## GaLiCs$_{2}$P$_{2}$ (Ibam, orthorhombic)
ML-r2SCAN+rVV10 results
hole mass: 1.1 m_e

## film of Fe$_{3}$Si(110) [Fm$\bar{3}$m] on AlGaN$_{2}$(010) [Pmc2$_{1}$] [wurtzite (10-10)]
ML-r2SCAN+rVV10 results
remark: this method failed a lab check
work of separation: 2.4 J/m²

## LaYZr2 (P4mm), (001) surface
ML-r2SCAN results
work function: 2.7 eV

## BiRu2In2 (I4/mmm)
ML-r2SCAN results
phonon-limited resistivity at 300 K: 26 μΩ cm

## scheelite-type strontium chromate, Cr vacancy
ML-DD-RSH-CAM results
remark: further charges may be stable
transition level above valence band (+1/0): 3.7 eV

## PbTiO3/Ca0.5Pb0.5Hf0.5Ti0.5O3 on Ba0.5Pb0.5TiO3(001)
an ML model of a dielectric-dependent hybrid + spin-orbit coupling results
remark: this method failed a lab check
hole barrier from the first layer into the second: -0.1 eV

## (010) GeV$_{3}$O$_{8}$ surface (Cm)
ML-r2SCAN results
work function: 5.2 eV

## (11$\bar{2}$0) Sr$_{2}$Ba$_{7}$ surface (R$\bar{3}$m)
ML-r2SCAN results
surface energy: 0.3 J/m2

## Zr9Al10C4 (P-6m2)
ML-r2SCAN results
formation energy: -0.6 eV/atom

## hafnium-lanthanum-nitrogen glass (45 at.% Hf, 15 at.% La and 40 at.% N)
ML-r2SCAN results
remark: a learned potential made the glass
density: 10.6 g/cm³

## zirconium trialuminide (ZrAl$_{3}$) (P6$_{3}$/mmc), Al_Zr + Zr_Al antisite pair, charge: 0
ML-r2SCAN results
energy to exchange two nearby atoms: 2.3 eV

## (111) SrCuSn$_{2}$O$_{6}$ surface (Cmcm)
ML-r2SCAN results
surface energy: 1.0 J/m2